Estimated by a model fitted to DFT

ML-r2SCAN+rVV10 predicts that I4<sub>1</sub>/amd dimolybdenum nitride (100) deposited on I-42d CuPN<sub>2</sub> (100) (remark: this method failed a lab check: work of separation) has a work of separation of 3.09 J/m².
ML-r2SCAN+rVV10 gives Pnma BaCu<sub>2</sub>Se<sub>2</sub> (101) deposited on P-3m1 GST (0001) a work of separation of 0.41 J/m².
ML-r2SCAN+rVV10 predicts that P4/mmm MnGa(001) on Pm-3m NiAl(110) has a work of separation of 3.41 J/m².
ML-r2SCAN+rVV10 gives Fm-3m copper (100) deposited on Pm-3m ZrRh<sub>3</sub> (100) a work of separation of 3.83 J/m².
ML-r2SCAN+rVV10 gives P6/mmm tantalum diboride (10-11) deposited on Pna2<sub>1</sub> beryllium silicon nitride (100) (remark: this method failed a lab check: work of separation) a work of separation of 2.24 J/m².
ML-r2SCAN+rVV10 predicts that P4<sub>2</sub>/mnm molybdenum dioxide (001) deposited on P4/mmm manganese aluminum (001) has a work of separation of 2.8 J/m².
ML-r2SCAN+rVV10 predicts that I4<sub>1</sub>md niobium arsenide (001) deposited on R-3m RbHoO<sub>2</sub> (10-11) (remark: this method failed a lab check: work of separation) has a work of separation of 1.37 J/m².
ML-r2SCAN+rVV10 predicts that P-3m1 Ni<sub>2</sub>In<sub>3</sub> (0001) deposited on Pm-3m NbRh<sub>3</sub> (100) has a work of separation of 3.15 J/m².
ML-r2SCAN+rVV10 predicts that Fm-3m LaBi(100) on Fm-3m NaBr(100) (remark: this method failed a lab check: work of separation) has a work of separation of 0.27 J/m².
ML-r2SCAN+rVV10 predicts that P-3m1 Sb<sub>2</sub>Te (0001) deposited on P-3m1 calcium iodide (0001) (remark: this method failed a lab check: work of separation) has a work of separation of 0.2 J/m².
ML-r2SCAN+rVV10 predicts that Cmcm NiB(111) on Pmmm KAuO2(001) (remark: this method failed a lab check: work of separation) has a work of separation of 0.45 J/m².
ML-r2SCAN+rVV10 predicts that P6<sub>3</sub>/mmc titanium silicon carbide (0001) deposited on P6<sub>3</sub>/mcm Zr<sub>5</sub>Al<sub>3</sub>C (10-10) has a work of separation of 3.5 J/m².
ML-r2SCAN+rVV10 gives Pm-3m ScPt3(100) on C2/m Sr2Ru3O10(10-1) a work of separation of 3.72 J/m².
ML-r2SCAN+rVV10 predicts that Pm-3m Ti3AlC(110) on F-43m ZnSe(100) (remark: this method failed a lab check: work of separation) has a work of separation of 2.68 J/m².
ML-r2SCAN+rVV10 predicts that Fm-3m ScB12(111) on Pnma BaI2(001) (remark: this method failed a lab check: work of separation) has a work of separation of 0.57 J/m².
ML-r2SCAN+rVV10 predicts that Im-3m cesium (111) deposited on Fm-3m silver (110) has a work of separation of 0.85 J/m².